crystal, space group, case, method, vacuum work function [eV]
Ta4VW3, Pmmm, (112) surface, ML-r2SCAN, 4.8
Fe3GaAl2, No. 123, (001) surface, ML-r2SCAN, 4.3
RhVAl2, No. 67, (111) surface, ML-r2SCAN, 4.3
CaIr2, No. 227, (331) surface, ML-PBEsol, 3.5
Ge6PdPtN2, No. 156, (10-10) surface, ML-r2SCAN, 4.6
LaNi, No. 221, (110) surface, ML-r2SCAN, 2.6
MgNi2Ge, No. 194, (0001) surface, ML-r2SCAN, 3.0
IrCuGa4, No. 141, (310) surface, ML-r2SCAN, 4.5
TiNbRu2, No. 225, (211) surface, ML-r2SCAN+rVV10, 4.0
S5AlGe, P4/mmm, (001) surface, ML-r2SCAN, 5.8
Cu3Au-type PtCu3, -, (221) surface, ML-r2SCAN, 4.8
Y3Pd, No. 62, (010) surface, ML-r2SCAN, 2.9